# Values estimated by a neural network for known or invented materials (not simulated directly)

LiPbInO4 (space group Imma) by ML-r2SCAN+rVV10 => predicted band gap E_g 1.70 eV
Ti3Be7Zn2 (space group Cm) by ML-r2SCAN meta-GGA => predicted band gap E_g 0.00 eV
In3Si8Ag4PtRh2 (space group P-1) by ML-r2SCAN meta-GGA => predicted band gap E_g 0.00 eV
Cs2Sr3Y3AgTe6Se3 (space group P4/nbm) by ML-r2SCAN+rVV10 => predicted band gap E_g 1.03 eV